Machine-learned estimates follow: all values approximate what the named method would give, and none is a calculation or measurement. Some random noise has been added.

This section concerns the nearest-neighbour configuration of a single S atom replacing O and an interstitial Pt atom in HfSiO4 (I41/amd), whose pairing energy (isolated neutral defects minus neutral pair, positive if bound) in ML-estimated HSE06 is about 0.89 eV.
We report the ML-estimated HSE06 neutral complex binding energy for the O_i defect paired with an extra Hf atom between lattice sites at nearest-neighbour distance in tetragonal SrTiO3 as 4.1 eV.
In the ML-estimated HSE06 description of the Al interstitial immediately neighbouring substitutional Re on the Hf site in polar orthorhombic HfO2, the binding energy (energy released when two neutral defects form a neutral pair) is 5.2 eV.
For the nearest-neighbour configuration of one vanadium atom in an interstitial position and the Ni_Ge substitutional defect in GeO2 (P42/mnm), we find the ML-estimated HSE06 pair binding energy (energy of the isolated neutral defects minus that of the neutral pair) to be 5.0 eV.
Note on As occupying one Mo site as a nearest neighbour of substitutional N on the S site in monolayer MoS2: defect binding energy (pair and separate parts all uncharged, positive means bound) with ML-estimated HSE06 is about 0.7 eV.
